Machine-learning estimates for materials that may not exist (not calculations).

cadmium metatitanate (#221) by ML-DFT (r2SCAN) => hole mass 1.4 m_e
Y$_{2}$Tc$_{2}$O$_{7}$ (#227) by ML-DFT (r2SCAN) => hole mass 2.8 m_e
Rb4Sr2Tl6Zn3F20 (R3) by ML-r2SCAN+U => hole mass 7 m_e
Zn$_{3}$Co$_{2}$(SeO$_{3}$)$_{6}$ (#14) by ML-DFT (r2SCAN) => hole mass 13 m_e
K$_{21}$BeIn$_{7}$Si$_{3}$As$_{16}$ (#14) by ML-DFT (r2SCAN) => hole mass 5 m_e
Hg$_{2}$Cd$_{2}$ZnSe$_{5}$ (#119) by ML-r2SCAN+rVV10 => hole mass 0.7 m_e
ScTiSbO$_{6}$ (#18) by ML-r2SCAN+rVV10 => hole mass 4 m_e
NbPH9C11ClO4 (R3m) by ML-r2SCAN+rVV10 => hole mass 8 m_e